{"formula": "Au2Pt3Mg3", "sg": "Immm", "xc": "ML-DFT (r2SCAN)", "ε_2 at 2 eV excluding the intraband (Drude) term": 15.8}